Estimates, from a fitted model

For each compound: ML-estimated band gap [electronvolts]; ML-estimated bulk modulus [GPa]
Au0.04Al3.96SiC4 is 2.4 180
CsP2S6Sb is 2.9 17
Na0.25Li0.75InO2 is 4.1 110
N1.5S0.5 is 3.2 11
Ag3SBr0.59I0.41 (Pm-3m) is 1.0 45
K2BaO2 is 3.8 40
Mn0.87Mg0.13GeN2 is 2.8 160
NaSr2Si7N11 is 4.7 160
Zn0.75Mn0.25Ga2Se4 is 2.4 48
AlGa(CuSe2)2 is 2.1 71
Sm2MnHO6 (P21/c) is 1.9 140
CsLaCdSe3 is 2.7 22
Li3TaS4 is 3.3 22
KZn2FeCl2O3 is 2.9 34
Sr2V0.08Co0.92Si2O7 is 3.8 100
Ga0.4Co1.6O3 is 1.7 220
Cs1.8Rb0.2O is 1.8 19
Eu3As2Se6 is 1.3 37
olivine-type Mg2SiSe4 is 3.0 51
Sn0.3Ge0.7Se is 1.0 35
Na0.75Tl0.25F is 5.9 37
Cs0.75K0.25BaB5O9 is 4.5 35
ZrCaSiO5 is 5.9 120
Br4Bi3S10 is 1.7 24
NdAsO (Pnma) is 0.78 100
Bi3Sb0.3P0.7O7 is 3.3 69
Cs2SnI5.76Cl0.24 is 1.3 10
Bi9S5.4Se0.6O7.5 is 1.4 55
Al0.02Sc0.98TlSe2 is 0.9 46
Bi2Te0.06Se2.94 is 0.39 40
NiS1.62Se0.38 is 0.34 90
Ba2YbSm2TaO9 is 3.7 130